Output of a DFT surrogate for materials that may not exist (not first-principles results)

When the (10-11) surface of chromium rhenium fluoride (CrReF6) in R-3, #148 is calculated with ML-r2SCAN+U, the offset of occupied surface levels above the VB edge is 0.461 eV.
We ran ML-r²SCAN on the (010) surface of Ca7Ni3SeO16 in P2_1/c, #14 and found that its offset of occupied surface levels above the VB edge is 0.256 eV.
We ran ML-r2SCAN+rVV10 on the (110) surface of Ac4N2Se3 in C2/c, #15 and found that its offset of occupied surface levels above the VB edge is 0.154 eV.
We ran ML-r²SCAN on the (011) surface of Ge(TeO3)2 in P2_1/c, #14 and found that its offset of occupied surface levels above the VB edge is 0.379 eV.